A fitted model's guesses for materials that may not exist:

formula; space group; case; functional; remark; result
interface of NaTaO₃ with NaSbO₃, (001) orientation, at the in-plane lattice constant of LaAl₀.₅Ga₀.₅O₃; -; -; an ML model of a dielectric-dependent hybrid + SOC; this method failed a lab check; band offset CBM(NaSbO₃) − CBM(NaTaO₃) -1.26 eV
Sr₂AlSbS₅; Cmc2₁; -; ML-r2SCAN+rVV10; -; direction-averaged phonon thermal conductivity of the isotopically pure crystal at 300 K from the Boltzmann transport equation with r2SCAN 1.36 W/(m·K)
Pa₃SiB₃₅W₉ (0 0 1); P1; -; ML-r2SCAN; -; γ_surf 2.18 J m⁻²
crystalline Ta3HfN4 on amorphous HfO2; -; -; ML-r2SCAN; a learned potential made the glass; unrelaxed work of adhesion 1.23 J m⁻²
AgHgCd₂FeTeS₄; P1; -; ML-r2SCAN+rVV10; -; shear modulus 13.8 GPa
Mo₂C in contact with BAs(110); -; -; ML-r2SCAN with HSE06 band edges; this method failed a lab check; Schottky barrier Φn 1.35 eV
Pmc2₁ AlInN₂(010) [wurtzite (10-10)] with a Pnma GeSe(100) overlayer; -; -; ML-r2SCAN+rVV10 with HSE06 band edges; -; band offset VBM(GeSe) − VBM(AlInN₂) 1.39 eV
Ra₅(AsO₄)₃F (10-10); P6₃/m; -; ML-r2SCAN; -; γ_surf 0.56 J m⁻²
melt-quenched amorphous silicon lutetium oxynitride (Lu/(Si+Lu) = 0.08, N/(N+O) = 0.76); -; -; ML-r2SCAN+rVV10; a learned potential made the glass; Young modulus 203 GPa
Ba₈Pm₆Ge₉O₃₅; P2₁/c; -; ML-r2SCAN; 4f levels left out; estimated electronic band gap 4.41 eV
Cu6Zn2Si; C2/m; -; ML-PBEsol; -; bulk modulus B 152 GPa
Ba₂Pd₅Ni₅; P4₂/mnm; -; ML-r2SCAN; -; formation energy -0.14 eV/atom
melt-quenched amorphous Sr₀.₄₁Zr₀.₄La₀.₁₄Y₀.₀₅O₁.₄₉₅; -; -; ML-r2SCAN; a learned potential made the glass; DC dielectric constant 18.3
interface of Ga₀.₈₁₂₅Al₀.₁₈₇₅As with Ga₀.₆₈₇₅Al₀.₃₁₂₅P, (110) orientation, at the in-plane lattice constant of Ge; -; -; ML-HSE06 + SOC; this method failed a lab check; band offset CBM(Al₀.₃₁₂₅Ga₀.₆₈₇₅P) − CBM(Al₀.₁₈₇₅Ga₀.₈₁₂₅As) -0.03 eV
film of Nb(110) on Ta-ended TaB₂(0001) (aluminium diboride structure); -; -; ML-r2SCAN+rVV10; this method failed a lab check; separation work 5.20 J m⁻²
TaCrO₄ (1 0 0); I4₁md; from the bulk band edges; ML-r2SCAN+U; -; ionization energy 7.11 eV
melt-quenched amorphous Si₀.₅₆La₀.₂₅B₀.₁₁Ge₀.₀₈O₁.₈₂; -; -; ML-r2SCAN with HSE06's shift; "a learned potential made the glass; this method failed a lab check"; estimated E_Tauc 6.43 eV
MnPt₃Se₈ (0001); R-3m; -; ML-r2SCAN+rVV10; -; γ_surf 0.18 J m⁻²
NiPdSiIn; F-43m; -; ML-r2SCAN; -; estimated electronic band gap 0.00 eV
Cs₆Li₂TeSO₁₀; P-1; -; ML-HSE06; -; estimated electronic band gap 4.23 eV
amorphous La80Fe20 oxide; -; -; ML-r2SCAN+rVV10; a learned potential made the glass; density (d) 6.09 g/cm^3
body-centered cubic Mo; -; dilute limit of Fe doping; ML-r2SCAN; -; solution enthalpy referenced to the pure solute element 0.61 eV
Sn in contact with 4H-SiC(000-1); -; -; ML-r2SCAN with HSE06 band edges; this method failed a lab check; Schottky barrier Φn 2.37 eV
Ag₂MgGeS₄; I-4; Mg(Ge), growth conditions giving the lowest defect formation energy; ML-r2SCAN+rVV10 with HSE06 band edges; further charges may be stable; defect formation enthalpy with the Fermi energy at midgap 1.74 eV
Sr₄SbNS; Cmcm; -; ML-r2SCAN+rVV10; without LO-TO splitting; ω_max(Γ) 430 1/cm
Re₃Os/a-Al₂O₃ gate stack; -; -; ML-r2SCAN; "a learned potential made the glass; this method failed a lab check"; effective work function (EWF) 4.38 eV
Ag₃BiS₃ (10-10); R3c; -; ML-r2SCAN; -; E_ads(H) from r2SCAN 0.56 eV
Rh with Zr in solid solution (600 K); -; -; ML-r2SCAN; -; GB segregation free energy -0.56 eV
Tl₂C₆O₄Tc₂·2H₂O; P2₁/c; -; ML-r2SCAN and r2SCAN+rVV10; -; ion-clamped dielectric constant 3.97
Mg₆Bi₃Sb; Cmc2₁; -; ML-r2SCANh; -; ion-clamped dielectric constant 11.6
BiGaRh₂S₆; P2₁/m; Al(S); ML-r2SCAN with HSE06 band edges; further charges may be stable; E(+/0) - E_VBM 0.69 eV
NiZnGa; Pmmm; -; ML-r2SCAN; -; formation energy -0.27 eV/atom